Formula & Space group & Theory & Result \\
\hline
S$_{2}$Sn$_{2}$H$_{5}$ & Imma & ML-r2SCAN & magnetic moment per atom 0.000 μB/atom \\
intermetallic HfAgIn$_{5}$ & R-3m & ML-r2SCAN & elastic stiffness constant C$_{13}$ 54 GPa \\
lanthanum antimonide (La$_{5}$Sb$_{3}$) & P6$_{3}$/mcm & ML-r2SCAN & Fermi-level density of states 0.80 per eV per atom \\
intermetallic Ga$_{7}$Ag$_{14}$Sn$_{3}$ & Fm-3m & ML-r2SCAN & Fermi-level density of states 0.268 per eV per atom \\
Mn5NbRuSe5S6 & Cm & ML-r²SCAN+rVV10 & abs((N_↑ − N_↓)/(N_↑ + N_↓)) at E$_{F}$ 49.8 % \\
copper tantalum selenide (CuTa$_{2}$Se$_{4}$) & Pm & ML-r2SCAN & imaginary part of the interband dielectric function at 1.25 eV 3.45 \\
Pd(O$_{2}$)F$_{2}$ & P-1 & ML-r²SCAN+rVV10 and r²SCAN & conduction-band polaron binding energy 89 meV \\
Na$_{2}$Y$_{6}$SiGeSe$_{14}$ & P2$_{1}$/c & ML-r2SCAN & F$_{vib}$ including zero-point energy at 100 K 22.4 meV/atom \\
F-43m AlAs(110) on P213 RuSi(100) & - & ML-r²SCAN+rVV10 & closest atomic contact across the interface 2.35 Å \\
Sn$_{2}$Te$_{2}$Se & R-3m & ML-r²SCAN+rVV10 & imaginary part of the interband dielectric function at 0.5 eV 29.7 \\
In3Fe5O12 & I-43m & ML-r2SCAN & longitudinal elastic wave velocity (v$_{l}$) 6.42 km/s \\
strontium aluminum oxide (Sr$_{2}$Al$_{2}$O$_{5}$) & P-1 & ML-r²SCAN+rVV10 shifted to the HSE06 gap & direct optical absorption coefficient α at λ = 589 nm 0.0 per μm \\